Estimated by a model fitted to DFT

monoclinic HfO2 (space group P21/c), C on Hf's site next to interstitial Cr | surrogate HSE | Eb for C_Hf (q = 0) + Cr_i (q = +2) -> (C_Hf–Cr_i) (q = +2) (> 0 is attractive): 2.12 eV
SiC (space group P63mc), N migration by the vacancy mechanism, 4H, on Si's site, paired with a vacancy of Si, charge 0 | surrogate r²SCAN | migration barrier: 6.55 eV